Throughout this document, values are a machine-learned model's estimates of what the named functional would produce, not calculations or measurements. Some random noise has been added.

The surrogate HSE06 prediction for the pair binding energy (neutral charge states, negative if unbound) of a single In atom replacing Ge next to a single Ag interstitial in SiGe, ordered as zinc blende (the real alloy is random) is 1.8 eV.
For a layer of Rh(111) on a substrate of rock salt-type VN(001) with an amount of F equivalent to 0.62 ML sandwiched between them (remark: not checked against measurements), we find the surrogate r2SCAN work of separation (relaxed, with the impurity staying on whichever surface gives the lower energy) to be 0.48 J/m2.
Here the neutral complex binding energy for a single C adatom as a nearest neighbour of an added H atom on top of the layer in monolayer WS2 is given by surrogate HSE06 as 1.1 eV.
Note that the surrogate HSE06 pairwise binding energy for the Ge vacancy and N on the Si sublattice side by side in SiGe, ordered as zinc blende (the real alloy is random) (remark: all defects neutral) is 1.5 eV.
Modelling Zn at an interstitial site at the buried interface of NbCrN-covered Si(001) (remark: an idealized interface) with surrogate r2SCAN, one finds that the interface segregation energy (referenced to the dopant inside the semiconductor, negative if the best interface site attracts it) is -2.5 eV.
With the surrogate HSE06 functional, the pair binding energy (neutral charge states, negative if unbound) for a complex of one Na atom in place of a host In atom and S substituting for O at nearest-neighbour separation in bixbyite In2O3 works out to 1.97 eV.
Checked the surrogate r2SCAN+rVV10 work of separation for Ir(001) on wurtzite-type ZnO(10-10) with Al at 11.9 atoms per nm² between them (remark: this method failed a lab check: a work of adhesion's change between two substrates) and got 3.0 J/m².
Evaluating the relaxed separation work for the Ag(111)/OsO2(101) (rutile structure) interface after the addition of 9.2 B atoms per square nanometre (remark: not checked against measurements) with surrogate r2SCAN gives 1.2 J/m2.
This section concerns S at a site normally held by Si adjacent to a substitutional Cu atom in Si (Fd-3m), whose neutral-pair binding energy in surrogate HSE06 is 2.49 eV.
The surrogate HSE06 prediction for the binding energy (separated minus paired, all defects neutral) of the nearest-neighbour configuration of a single Fe interstitial and interstitial Ni in wurtzite ZnO is 1.7 eV.
With the surrogate HSE06 functional, the pair binding energy for the Nb_i defect next to one Cu atom in place of a host Si atom in silicon (remark: all defects neutral) works out to about 2.1 eV.
Within the surrogate r2SCAN approximation, the solute segregation energy (energy with the dopant at its preferred interface site less that with it in the semiconductor) for the Si_Ge substitutional defect at the buried interface of VSi2-covered Ge(111) (remark: an idealized interface) takes the value 0.1 eV.
Turning to the In-on-Ge substitution at the TaSi2 (CrSi2 type)/Ge(110) interface (remark: an idealized interface), the surrogate r2SCAN interface segregation energy (lowest-energy interface site minus semiconductor bulk site) amounts to -0.5 eV.
For the neutral binding energy (referenced to the two isolated neutral defects, positive if pairing is favoured) of a complex of a single C vacancy and the Br-on-C substitution at nearest-neighbour separation in SiC (F-43m), surrogate HSE06 yields 3.18 eV.
According to surrogate r2SCAN+rVV10, the work of separation (relaxed separated slabs minus the joined interface, per unit area, with the impurity on its preferred side) for Ca(111) on Ti-ended 211 MAX-type Ti2AlC(0001) with 1.71 ML of F where the two meet (remark: this method has passed no lab check, and failed one on pairs that react) equals 1.11 J/m².
Result for an interface holding a sheet density of 1.1e15 S atoms per cm² between Ru(0001) and baddeleyite-type HfO2(-111) (remark: this method failed a lab check: a work of adhesion's change between two substrates), surrogate r2SCAN+rVV10 level, work of separation (relaxed, with the impurity staying on whichever surface gives the lower energy): 0.4 J/m2.
The table lists the surrogate HSE06 binding energy (cost of moving the two defects far apart, all species neutral) for fluorite CaF2 with As substituting for Ca sitting right next to interstitial Li as 1.5 eV.
What does surrogate r2SCAN give for the segregation energy of the NiAs (NiAs type)/Ge(001) interface with a single In atom replacing Ge (remark: an idealized interface)? -0.6 eV.
